Properties predicted by machine learning for known or invented materials (not first-principles results)

Calculations on a carbon-on-antimony substitution (CSb) in SbP₂O₇ (#4) (at the chemical potential limit most favorable to the defect) with ML-r²SCAN with HSE06 band edges (remark: further charges may be stable) yield a defect formation energy at mid-gap of 2.3 eV. With ML-r²SCAN+rVV10 with HSE06 band edges, we obtain for S vacancy in Sc5AsS6 (P1) (in the growth that favours it most) (remark: further charges may be stable) a defect formation energy at mid-gap of 1.0 eV. With an ML model of the study of a defect (r²SCAN, against HSE06's band edges), we obtain for a hydrogen interstitial defect (Hᵢ) in LiGa₂ZrTa₃O₁₃ (#4) (remark: further charges may be stable) a ΔH_f of the defect at E_F = E_VBM + E_g/2 in its most favorable growth limit of -0.1 eV. Calculations on S on P's site in In4AsP3 (P-43m) (in the growth that favours it most) with ML-r²SCAN+rVV10 with HSE06 band edges (remark: further charges may be stable) yield a defect formation energy at mid-gap of -0.1 eV. With an ML model of the study of a defect (r²SCAN+rVV10, against HSE06's band edges, with one trapped carrier's self-interaction removed), we obtain for a chlorine-on-cadmium substitution (ClCd) in Cd₄ZnBe₃S₈ (#5) (remark: further charges may be stable) a ΔH_f of the defect at E_F = E_VBM + E_g/2 in its most favorable growth limit of 2.0 eV. With an ML model of the study of a defect (r²SCAN+rVV10, against HSE06's band edges), we obtain for a tellurium-on-bromine substitution (TeBr) in CuAlBr₄ (#33) (remark: further charges may be stable) a ΔH_f of the defect at E_F = E_VBM + E_g/2 in its most favorable growth limit of 1.1 eV. With ML-r²SCAN with HSE06 band edges, we obtain for a scandium-on-tin substitution (ScSn) in Ta₂FePtSn₂ (#122) (at the chemical potential limit most favorable to the defect) (remark: further charges may be stable) a defect formation energy at mid-gap of 1.8 eV. Calculations on O vacancy in Ca3Sc4O9 (C2/m) (in the growth that favours it most) with ML-r²SCAN with HSE06 band edges (remark: further charges may be stable) yield a defect formation energy at mid-gap of -1.8 eV. Calculations on a zirconium-on-hafnium antisite defect (ZrHf) in HfZrO₄ (#88) (at the chemical potential limit most favorable to the defect) with ML-r²SCAN with HSE06 band edges (remark: further charges may be stable) yield a defect formation energy at mid-gap of 0.1 eV. With ML-r²SCAN with HSE06 band edges, we obtain for a chlorine-on-oxygen substitution (ClO) in Li₄UO₅ (#87) (at the chemical potential limit most favorable to the defect) (remark: further charges may be stable) a defect formation energy at mid-gap of 1.2 eV. With an ML model of the study of a defect (r²SCAN, against HSE06's band edges), we obtain for a hydrogen-on-silicon substitution (HSi) in AgCuHgSiSe₄ (#82) (remark: further charges may be stable) a ΔH_f of the defect at E_F = E_VBM + E_g/2 in its most favorable growth limit of 1.4 eV. With an ML model of the study of a defect (r²SCAN+rVV10, against HSE06's band edges), we obtain for a hydrogen interstitial defect (Hᵢ) in K₃BiO (#11) (remark: further charges may be stable) a ΔH_f of the defect at E_F = E_VBM + E_g/2 in its most favorable growth limit of 1.0 eV. Calculations on a phosphorus-on-magnesium substitution (PMg) in MgWO₄ (#13) (at the chemical potential limit most favorable to the defect) with ML-r²SCAN with HSE06 band edges (remark: further charges may be stable) yield a defect formation energy at mid-gap of -0.4 eV. With ML-r²SCAN with HSE06 band edges, we obtain for a missing yttrium atom (VY) in Sr₂YBiSe₅ (#12) (at the chemical potential limit most favorable to the defect) (remark: further charges may be stable) a defect formation energy at mid-gap of 0.9 eV. With ML-r²SCAN+rVV10 with HSE06 band edges, we obtain for a sulfur-on-thallium antisite defect (STl) in Tl₂HfS₃ (#11) (at the chemical potential limit most favorable to the defect) (remark: further charges may be stable) a defect formation energy at mid-gap of 0.7 eV. Calculations on a fluorine-on-oxygen substitution (FO) in Ba₂Y₂O₅ (#12) (at the chemical potential limit most favorable to the defect) with ML-r²SCAN with HSE06 band edges (remark: further charges may be stable) yield a defect formation energy at mid-gap of -1.0 eV. With an ML model of the study of a defect (r²SCAN, against HSE06's band edges), we obtain for a vanadium interstitial defect in Ra₂ZnO₃ (#15) (remark: further charges may be stable) a ΔH_f of the defect at E_F = E_VBM + E_g/2 in its most favorable growth limit of 3.0 eV. Calculations on a phosphorus interstitial defect (Pᵢ) in La₃BiO₆ (#148) with an ML model of the study of a defect (r²SCAN, against HSE06's band edges) (remark: further charges may be stable) yield a ΔH_f of the defect at E_F = E_VBM + E_g/2 in its most favorable growth limit of 5.9 eV. Calculations on a missing fluorine atom (VF) in In₃Co₂Mo₃AuF₁₈ (#156) (at the chemical potential limit most favorable to the defect) with ML-r²SCAN with HSE06 band edges (remark: further charges may be stable) yield a defect formation energy at mid-gap of 1.4 eV. With an ML model of the study of a defect (r²SCAN, against HSE06's band edges), we obtain for a chlorine-on-oxygen substitution (ClO) in Bi₂O₂Te (#139) (remark: further charges may be stable) a ΔH_f of the defect at E_F = E_VBM + E_g/2 in its most favorable growth limit of 1.9 eV. Calculations on a hydrogen interstitial defect (Hᵢ) in gurimite (Ba₃V₂O₈) (at the chemical potential limit most favorable to the defect) with ML-r²SCAN with HSE06 band edges (remark: further charges may be stable) yield a defect formation energy at mid-gap of 0.5 eV. Calculations on Si on Al's site in CuAlGeSiP4 (I-4) (in the growth that favours it most) with ML-r²SCAN with HSE06 band edges (remark: further charges may be stable) yield a defect formation energy at mid-gap of 0.2 eV. Calculations on a lithium-on-mercury substitution (LiHg) in MgHg₂S₃ (#36) (at the chemical potential limit most favorable to the defect) with ML-r²SCAN+rVV10 with HSE06 band edges (remark: further charges may be stable) yield a defect formation energy at mid-gap of 0.3 eV. With an ML model of the study of a defect (r²SCAN, against HSE06's band edges), we obtain for interstitial Cl in Ra2SnO4 (I4/mmm) (remark: further charges may be stable) a ΔH_f of the defect at E_F = E_VBM + E_g/2 in its most favorable growth limit of 4.4 eV. With an ML model of the study of a defect (r²SCAN, against HSE06's band edges), we obtain for interstitial Pt in ScNO4 (P2/c) (remark: further charges may be stable) a ΔH_f of the defect at E_F = E_VBM + E_g/2 in its most favorable growth limit of 4.7 eV. With an ML model of the study of a defect (r²SCAN, against HSE06's band edges), we obtain for a germanium-on-nitrogen substitution (GeN) in C₅H₇NO (#14) (remark: further charges may be stable) a ΔH_f of the defect at E_F = E_VBM + E_g/2 in its most favorable growth limit of 2.9 eV. With ML-r²SCAN with HSE06 band edges, we obtain for a chlorine-on-oxygen substitution (ClO) in Ca₃La₂SiSnO₁₀ (#35) (at the chemical potential limit most favorable to the defect) (remark: further charges may be stable) a defect formation energy at mid-gap of 1.3 eV. With ML-r²SCAN+rVV10 with HSE06 band edges, we obtain for a hydrogen interstitial defect (Hᵢ) in MoSeS (#160) (at the chemical potential limit most favorable to the defect) (remark: further charges may be stable) a defect formation energy at mid-gap of 1.9 eV. Calculations on a lead-on-bismuth substitution (PbBi) in BiSb₇Te₁₂ (#12) with an ML model of the study of a defect (r²SCAN+rVV10, against HSE06's band edges) (remark: further charges may be stable) yield a ΔH_f of the defect at E_F = E_VBM + E_g/2 in its most favorable growth limit of -0.3 eV. With ML-r²SCAN with HSE06 band edges, we obtain for a missing oxygen atom (VO) in Ra₂ZrTiO₆ (#225) (at the chemical potential limit most favorable to the defect) (remark: further charges may be stable) a defect formation energy at mid-gap of -2.3 eV. Calculations on In on Ge's site in Ge4SeO3 (P-1) with an ML model of the study of a defect (r²SCAN+rVV10, against HSE06's band edges) (remark: further charges may be stable) yield a ΔH_f of the defect at E_F = E_VBM + E_g/2 in its most favorable growth limit of 0.7 eV.